compound  symmetry  system  theory  remark  result
Ba0.5Pb0.5Hf0.75Ge0.25O3–SrHfO3 heterointerface, (001) orientation, at the in-plane lattice constant of SrSnO3  -  -  an ML model of a dielectric-dependent hybrid with spin–orbit coupling  this method failed a lab check  CBO (second layer − the first layer) 1.22 eV
IrSb3S6  P2_1  V_Sb center  ML-r2SCAN+rVV10 with HSE06 band edges  further charges may be stable  ε(0/+1) − Ev 0.37 eV
TiNi on GaP(110)  -  -  ML-DFT-r2SCAN  -  interfacial energy γ -0.14 J m-2
K3Ga2P3O12  Pna2_1  -  ML-DFT-r2SCAN  -  ε(0) 6.6
interface between Zn(0001) and SrVO3(110) (cubic perovskite type)  -  -  ML-r2SCAN+rVV10  this method failed a lab check  ideal work of separation (W_sep) 0.65 J m-2
AlCa4LiAs4  P2_1  -  ML-r2SCAN+rVV10  -  average linear thermal expansion coefficient at room temperature 13.6 10⁻⁶/K
AuNi3N(100) surface  Pm-3m  -  ML-DFT-PBEsol  -  surface energy σ 1.72 J m-2
GaCa2N  Cmcm  V_Ca^{0} center, Ca-rich conditions  ML-DFT-r2SCAN  -  defect formation enthalpy ΔHf 3.46 eV
RhMg23Y6(210) surface  Fm-3m  -  ML-DFT-r2SCAN  -  vacuum work function 3.50 eV
interface between Cd(0001) and CdF2(111) (fluorite type)  -  -  ML-r2SCAN+rVV10 with HSE06 band edges  -  Schottky barrier height for electrons 0.19 eV
YAg deposited on ZnTe(001)  -  -  ML-r2SCAN with HSE06 band edges  this method failed a lab check  Schottky barrier height for electrons 0.69 eV
TaAu2AgTe4  P-42m  tellurium diffusing interstitially, path: the easiest  ML-r2SCAN+rVV10 on a learned potential's paths  -  activation energy for migration 0.37 eV
InWCo2  F-43m  -  ML-DFT-r2SCAN  -  formation energy per atom 0.26 eV/atom
MnTi6GeO  P-62m  -  ML-DFT-r2SCAN  -  room-temperature resistivity 94 μΩ·cm
Zr  P6_3/mmc  dilute limit of La doping  ML-DFT-r2SCAN  -  solution enthalpy referenced to the pure solute element 0.73 eV
BaSiN2  Cmce  -  ML-r2SCAN, without spin-orbit coupling, over all directions  -  CBM effective mass 1.08 m0
SnO2  I41/amd  interstitial O, in the growth that favours it most  ML-r2SCAN with HSE06 band edges  further charges may be stable  formation energy for EF in the middle of the band gap 3.15 eV
AlAg2La5  I4/mcm  -  ML-DFT-r2SCAN  -  formation energy per atom -0.23 eV/atom
amorphous Al0.79B0.12Ge0.09O1.545  -  -  ML-r2SCAN+rVV10  a learned potential made the glass  Young's modulus (Y) 145 GPa
SnSe(010) (Cmcm) on C(110) (Fd-3m)  -  -  ML-r2SCAN+rVV10 with HSE06 band edges  -  VBO (film − the substrate) 1.05 eV
Cd3TeSe2  Imm2  -  ML-DFT-r2SCAN  -  CBM effective mass 0.095 m0
In0.9375Ga0.0625As–MgSe heterointerface, (001) orientation, at the in-plane lattice constant of InP  -  -  ML-HSE06 with spin–orbit coupling  this method failed a lab check  VBO (first layer − the second layer) 1.91 eV
film of TiCu on a-SiO2  -  -  ML-DFT-r2SCAN  a learned potential made the glass; this method failed a lab check  WF_eff 3.96 eV
Ca2Si(100) (Pnma) on YPtSb(110) (F-43m)  -  -  ML-r2SCAN+rVV10 with HSE06 band edges  -  VBO (film − the substrate) -0.56 eV
LaTlS2  R-3m  -  ML-r2SCAN+rVV10  -  direction-averaged phonon thermal conductivity of the isotopically pure crystal at room temperature from the Boltzmann transport equation with r2SCAN 1.58 W/m·K
amorphous Nb0.24Fe0.19O0.12H0.45 (ρ = 2.206 g/cm³)  -  -  ML-DFT-r2SCAN  a learned potential made the glass  static dielectric constant 16.0
CdPrPSe  P3m1  -  ML-r2SCAN+rVV10  -  effective mass (holes) 0.61 m0
amorphous HfSiAlOxNy (Hf:Si:Al = 54:24:22, O:N = 51:49)  -  -  ML-DFT-r2SCAN  a learned potential made the glass  static dielectric constant 16.5
RhLiNa2Cl6  R3  V_Cl^{0} center, Cl-rich conditions  ML-DFT-r2SCAN  -  defect formation enthalpy ΔHf 2.49 eV
Tc4Si7  P-4c2  B_Si center, at the defect's most favorable μ limit  ML-r2SCAN with HSE06 band edges  further charges may be stable  formation energy for EF in the middle of the band gap 1.03 eV
FeAs4(11-1) surface  P2_1/c  -  ML-DFT-r2SCAN  -  ionisation energy 4.93 eV
amorphous As0.57Se0.09S0.34  -  -  ML-r2SCAN+D3  a learned potential made the glass  energy of formation (E_form) 0.00 eV/atom